ML estimates for real and hypothetical materials.

Task: estimate the ML model of a dielectric-dependent hybrid + SOC result for KNbO3/BaZr0.75Hf0.25O3 on Sr0.5Ca0.5ZrO3(001) (remark: this method failed a lab check).
Answer: band offset VBM(KNbO3) − VBM(BaZr0.75Hf0.25O3) 0.53 eV

Q: What does ML-r²SCAN+rVV10 with HSE06 band edges give for a triclinic Ca2V2O7(101)/cubic ZnGa2O4(110) stack?
A: The band offset VBM(Ca2V2O7) − VBM(ZnGa2O4) is -0.20 eV.

Q: What does ML-r²SCAN+rVV10 with HSE06 band edges give for 1L-Bi2Te3 contacted by CoSi2(110) (remark: this method failed a lab check)?
A: The n-type Schottky barrier height is -0.61 eV.

Task: estimate the ML-HSE06 + SOC result for In0.5Al0.5As0.625P0.375/Cd0.5625Mg0.4375S0.6875Te0.3125 on GaSb(001) (remark: this method failed a lab check).
Answer: band offset CBM(Cd0.5625Mg0.4375S0.6875Te0.3125) − CBM(In0.5Al0.5As0.625P0.375) -0.02 eV

Task: estimate the ML model of a dielectric-dependent hybrid + SOC result for a SrHf0.5Sn0.5O3/LaSc0.75Y0.25O3 heterostructure, (001) orientation, at the in-plane lattice constant of Sr0.5Pb0.5SnO3 (remark: this method failed a lab check).
Answer: band offset VBM(SrHf0.5Sn0.5O3) − VBM(LaSc0.75Y0.25O3) -0.67 eV

Q: What does ML-r2SCAN give for Na2CaUS4 (I-4m2)?
A: The electron effective mass m* is 5.0 m₀.

Task: estimate the ML-r2SCAN result for a HfMo2 contact on AlGaN2(000-1).
Answer: interfacial energy -0.52 J/m2

Q: What does ML-r²SCAN+rVV10 give for the (100) surface of CsMn8Ge2Br2 (Ama2)?
A: The surface energy σ is 0.34 J/m2.

Task: estimate the ML-r²SCAN+rVV10 with HSE06 band edges result for Sb on Te's site in BiGaTe (Cm) (in the growth that favours it most) (remark: further charges may be stable).
Answer: defect formation energy at mid-gap 0.40 eV

Q: What does ML-r²SCAN+rVV10 give for a RaAu5(21-32) slab (P6/mmm)?
A: The E_vac − E_F is 3.73 eV.

Task: estimate the ML-r²SCAN+rVV10 result for a Sc2TiNbFe2N5(100) slab (P4/mmm).
Answer: surface energy σ 1.92 J/m2

Task: estimate the ML-r²SCAN on a learned potential's paths result for V migration by the vacancy mechanism in Zr10Al6V21W3 (R3m) (path: the easiest).
Answer: migration energy 0.86 eV

Q: What does an ML model of a learned potential give for amorphous Al56As34Ti10 oxide?
A: The density is 3.35 g/cc.

Task: estimate the ML-r²SCAN+rVV10 with HSE06 band edges result for a tetragonal Pt2Si(101) contact on orthorhombic AgCuS(100) (remark: this method failed a lab check).
Answer: n-type Schottky barrier height 0.77 eV

Q: What does ML-r²SCAN+rVV10 with HSE06 band edges give for the orthorhombic perovskite-structured NaTaO3(120)/Cu(111) interface?
A: The n-type Schottky barrier height is 0.17 eV.

Task: estimate the ML-r2SCAN result for I in Al at 400 K.
Answer: Gibbs free energy of grain boundary segregation -1.81 eV

Q: What does ML-r²SCAN with HSE06 band edges give for NiGa on Si(111) (remark: this method failed a lab check)?
A: The n-type Schottky barrier height is 0.56 eV.

Task: estimate the ML-r²SCAN+rVV10 with HSE06 band edges result for an orthorhombic V3B4(112) contact on tetragonal Sr2TiO4(001) (remark: this method failed a lab check).
Answer: n-type Schottky barrier height 0.11 eV

Task: estimate the ML-r2SCAN result for a TaMoN contact on AlGaN2(000-1).
Answer: interfacial energy -0.47 J/m2

Q: What does ML-r²SCAN with HSE06 band edges give for a Mo3Ge contact on InAlAs2(110) (remark: this method failed a lab check)?
A: The n-type Schottky barrier height is 0.48 eV.

Q: What does ML-r2SCAN give for Zr2TiNb3Ge2N8 (P2/m)?
A: The formation energy per atom is -1.21 eV per atom.

Task: estimate the ML-r2SCAN result for a Sr6ZrNb4O18(10-1) slab (P1) (from the bulk band edges).
Answer: ionization potential (IP) 5.81 eV

Task: estimate the ML-r²SCAN+rVV10 with HSE06 band edges result for a β-TeO3(11-20)/RbBiSe2(10-14) [R-3m] stack.
Answer: band offset VBM(TeO3) − VBM(RbBiSe2) -2.83 eV

Q: What does ML-r2SCAN give for TiNb4IrOs3Rh5 (P4/mmm)?
A: The Drude plasma energy ħΩ_p is 5.26 eV.

Q: What does ML-HSE06 give for Ni5SnO4(BO3)2 (R3m)?
A: The estimated VBM–CBM gap is 3.19 eV.

Task: estimate the ML-r²SCAN+rVV10 result for a Pb5Se2Br6(101) slab (C2/m).
Answer: surface energy σ 0.25 J/m2

Q: What does ML-r2SCAN give for a crystalline MoTiN2 electrode on amorphous HfO2, with 2 interfacial O atoms per nm² (remark: a learned potential made the glass)?
A: The unrelaxed interfacial separation energy per unit area is 3.54 J/m2.

Task: estimate the ML-r2SCAN result for CoAl on O-terminated diamond(111).
Answer: interfacial energy -4.86 J/m2

Q: What does ML-r²SCAN+rVV10 give for Sr(111) on Mg2SiO4(100) (olivine structure) (remark: this method failed a lab check)?
A: The work of separation W_sep is 1.00 J/m2.

Q: What does ML-r²SCAN+rVV10 give for monolayer MoTe2 on MoSi2(110)?
A: The unrelaxed separation energy per unit area is 0.92 J/m2.

Q: What does ML-r²SCAN+rVV10 give for ZnTeO3 (Pnma)?
A: The shear modulus G is 46.6 GPa.

Task: estimate the ML-r2SCAN result for a Bi3Ti electrode on amorphous HfO2, with 7 interfacial O atoms per nm² (remark: a learned potential made the glass).
Answer: unrelaxed interfacial separation energy per unit area 3.11 J/m2